Surrogate-model predictions for possibly hypothetical materials

We ran ML-r2SCAN+rVV10 on PdCoO<sub>2</sub>(0001) grown on Hf<sub>3</sub>Si<sub>2</sub>(100) and found that its shortest interfacial contact distance is 2.25 Å.
We ran ML-r2SCAN+rVV10 on gold(100) grown on ScAuSn(110) and found that its shortest interfacial contact distance is 2.70 Å.
When I4/mcm TlInSe2(110) on P-3m1 ZrSe2(0001) is calculated with ML-r2SCAN+rVV10, the shortest interfacial contact distance is 3.46 Å.
When TaRu(111) grown on lead sulfide (100) is calculated with ML-r2SCAN+rVV10, the shortest interfacial contact distance is 2.36 Å.
When silver cobalt oxide (10-12) grown on magnesium pyrovanadate (001) is calculated with ML-r2SCAN+rVV10, the shortest interfacial contact distance is 1.96 Å.
When Pnma LaInO3(001) on I-42d CuGaTe2(110) is calculated with ML-r2SCAN+rVV10, the shortest interfacial contact distance is 1.87 Å.
We ran ML-r2SCAN+rVV10 on Pm-3m KZnF3(100) on I-42d ZnSiAs2(001) and found that its shortest interfacial contact distance is 2.06 Å.
When nickel monosilicide (111) grown on yttrium monosilicide (010), lattice match 3 is calculated with ML-r2SCAN+rVV10, the shortest interfacial contact distance is 2.37 Å.
When aluminum(111) grown on zinc tin phosphide (101) is calculated with ML-r2SCAN+rVV10, the shortest interfacial contact distance is 2.39 Å.
When Cmce Bi2TeO6(010) on Pa-3 MgSe2(100) is calculated with ML-r2SCAN+rVV10, the shortest interfacial contact distance is 1.94 Å.
We ran ML-r2SCAN+rVV10 on SrMg<sub>2</sub>Sb<sub>2</sub>(0001) grown on holmium oxide (110) and found that its shortest interfacial contact distance is 1.96 Å.
When hafnium triselenide (001) grown on gallium antimonide (110) is calculated with ML-r2SCAN+rVV10, the shortest interfacial contact distance is 3.20 Å.
We ran ML-r2SCAN+rVV10 on Sr<sub>3</sub>P<sub>2</sub>O<sub>8</sub>(01-12) grown on ferroelectric orthorhombic zirconia(110) and found that its shortest interfacial contact distance is 2.14 Å.
When boron subarsenide (10-11) grown on ScNi<sub>2</sub>(111) is calculated with ML-r2SCAN+rVV10, the shortest interfacial contact distance is 2.09 Å.
We ran ML-r2SCAN+rVV10 on platinum(111) grown on tellurium trioxide (10-11) and found that its shortest interfacial contact distance is 1.95 Å.
We ran ML-r2SCAN+rVV10 on digallium pentatelluride (100) grown on hafnium diselenide (0001) and found that its shortest interfacial contact distance is 3.66 Å.
When BaPd(010) grown on gallium arsenide (110) is calculated with ML-r2SCAN+rVV10, the shortest interfacial contact distance is 2.56 Å.
We ran ML-r2SCAN+rVV10 on RbDyS<sub>2</sub>(0001) grown on Ca<sub>3</sub>AsN(100) and found that its shortest interfacial contact distance is 2.90 Å.
We ran ML-r2SCAN+rVV10 on silver(100) grown on KTbS<sub>2</sub>(10-14) and found that its shortest interfacial contact distance is 2.66 Å.
We ran ML-r2SCAN+rVV10 on molybdenum diboride (01-12) grown on iron diselenide (001) and found that its shortest interfacial contact distance is 2.08 Å.
When F-43m BP(110) on Pnma PdSi(011) is calculated with ML-r2SCAN+rVV10, the shortest interfacial contact distance is 2.04 Å.
When titanium aluminide (001) grown on copper indium telluride (001) is calculated with ML-r2SCAN+rVV10, the shortest interfacial contact distance is 2.63 Å.
We ran ML-r2SCAN+rVV10 on rubidium bromide (110) grown on antimony trisulfide (100) and found that its shortest interfacial contact distance is 3.19 Å.
We ran ML-r2SCAN+rVV10 on Fm-3m Pt(111) on I-42d CuGaSe2(110) and found that its shortest interfacial contact distance is 2.38 Å.
When barium tritelluride (100) grown on indium phosphide (100) is calculated with ML-r2SCAN+rVV10, the shortest interfacial contact distance is 2.56 Å.
When lanthanum fluoride selenide (10-10) grown on Sr<sub>2</sub>Nb<sub>5</sub>O<sub>9</sub>(001) is calculated with ML-r2SCAN+rVV10, the shortest interfacial contact distance is 2.15 Å.
We ran ML-r2SCAN+rVV10 on Zr<sub>5</sub>Si<sub>3</sub>(10-10) grown on hexagonal molybdenum ditelluride (0001) and found that its shortest interfacial contact distance is 2.85 Å.
We ran ML-r2SCAN+rVV10 on Im-3m Li(100) on Fm-3m MgO(100) and found that its shortest interfacial contact distance is 1.95 Å.
When cubic niobium nitride (100) grown on zinc oxide (0001)A is calculated with ML-r2SCAN+rVV10, the shortest interfacial contact distance is 1.98 Å.
We ran ML-r2SCAN+rVV10 on titanium diselenide (0001) grown on lithium(110) and found that its shortest interfacial contact distance is 2.41 Å.
When Pnma Sr3SiO(100) on R-3m RbSmSe2(10-14) is calculated with ML-r2SCAN+rVV10, the shortest interfacial contact distance is 2.76 Å.
When molybdenum(110) grown on Bi<sub>4</sub>Se<sub>3</sub>(0001) is calculated with ML-r2SCAN+rVV10, the shortest interfacial contact distance is 2.60 Å.